hexagonal Ba3MgO4 (P-6m2)
functional: ML-r²SCAN
bulk elastic modulus: 74 GPa

monoclinic CuWO3 (P2/c)
functional: ML-HSE06
estimated band-gap energy: 0.90 eV

ZrCu3 (R-3m), (02-21) surface
functional: ML-r2SCAN+rVV10
surface energy per unit area: 2.06 J/m2

Cu4Te9Se3I3Br (C2/c)
functional: ML-r²SCAN
estimated band-gap energy: 0.78 eV

triclinic CaPuH2Cl8 (P-1)
functional: ML-r2SCAN+rVV10
conduction-band effective mass: 30 m₀

Mn2GeI6 (P-31m)
functional: ML-r2SCAN+U
shear modulus: 8.4 GPa

rhombohedral Y8ZrZn12Co5Sn (R3m)
functional: ML-r²SCAN
shear modulus: 40.6 GPa

LuMn/a-ZrO2 interface
functional: ML-r²SCAN
remark: a learned potential made the glass; this method failed a lab check
eWF: 3.57 eV